Estimates, from a fitted model

# ML-estimated Debye temperature [K]; ML-estimated formation enthalpy [eV/atom]; ML-estimated average atomic volume [Å³/atom]; ML-estimated melting temperature [K]; ML-estimated indentation hardness [GPa]
orthorhombic C4CoHo (Pmma) | 452 -0.16 11.22 1852 10.1
PbGeS (Pnma, #62) | 176 -0.30 24.3 837 0.81
LaFe4Bi12 | 171 -0.05 25.7 863 2.00
Zn<sub>2</sub>Ge | 321 -0.04 17.98 789 3.63
YMgCu<sub>4</sub> | 318 -0.24 15.79 1155 5.5
AuGaSn | 175 -0.20 21.1 683 2.36
PdGeY | 302 -1.03 19.11 1804 5.2
Co<sub>2</sub>MnF | 395 -0.98 11.63 1532 3.51
Li<sub>2</sub>Zn<sub>3</sub>B | 389 -0.18 13.51 951 4.32
YGaAu<sub>0.95</sub>Cu<sub>0.05</sub> | 278 -0.80 20.3 1520 4.98
LiLuS<sub>2</sub> (R-3m, #166) | 304 -2.08 19.75 1882 2.85
Ba<sub>3</sub>Sc<sub>2</sub>O<sub>5</sub>Se | 318 -3.32 18.31 1966 5.1
Fd-3m ZnIr2Se4 | 245 -0.50 20.2 1551 4.45
Nb0.86Hf0.14 | 243 -0.05 18.58 2431 1.43
Nd<sub>2</sub>Hf<sub>2</sub>S<sub>7</sub> | 288 -2.10 21.7 1826 3.91
TmOOs<sub>4</sub> | 295 -0.58 14.78 2614 11.5